Compound & Space group & Method & γ_surf [J m⁻²] \\
\hline
(1 0 3)-oriented tetragonal Zn2SnSiAs4 surface & I-42m & ML-r2SCAN+rVV10 & 0.9 \\